NiRuZnGe [No. 216] was studied in ML-r²SCAN, where its E_form equals -0.18 eV atom⁻¹.

Within ML-r²SCAN, Fe₉Ge (001) [No. 5] is found to have a specific surface energy of 2.14 J m-2.

CuSnP [No. 129] was studied in ML-r²SCAN, where its estimated bandgap energy equals 0.00 eV.

The (110) surface of KInTe2 [I-42d] was studied in ML-r2SCAN+rVV10, where its ionization potential (IP) equals 5.01 eV.

the Pnma Ca₂Si(011)/Fm-3m CaSe(100) interface was studied in ML-r2SCAN+rVV10 with HSE06 band edges, where its valence band offset E_v(film) − E_v(substrate) equals 2.33 eV.

Within ML-r2SCAN+rVV10, a neutral As vacancy in As3TeSe2 [P-3m1] (As-rich) is found to have a formation energy of 0.42 eV.

Mg₂TaSb₃ [No. 36] was studied in ML-r²SCAN, where its incompressibility equals 45.8 GPa.

Ca₂AsCl [No. 194] was studied in ML-r²SCAN, where its incompressibility equals 39.7 GPa.

Within ML-r2SCAN+rVV10, P4mm BaTiO3(100) on I-42d CuPN2(110) (remark: this method failed a lab check) is found to have an ideal work of separation (W_sep) of 1.68 J m-2.

In0.125Ga0.875As0.0625Sb0.9375/InP0.875Sb0.125 on CdTe(001) was studied in ML-HSE06 + spin-orbit coupling (remark: this method failed a lab check), where its conduction band offset E_c(second layer) − E_c(first layer) equals -0.24 eV.

Cs₃ErMo₂O₇F₄ [No. 2] was studied in ML-r²SCAN (remark: without LO-TO splitting), where its highest phonon wavenumber at q = 0 (without LO–TO splitting) equals 966 cm^-1.

P-421m BaS3(100) on Pbca PdSe2(001) was studied in ML-r2SCAN+rVV10 (remark: this method failed a lab check), where its ideal work of separation (W_sep) equals 0.38 J m-2.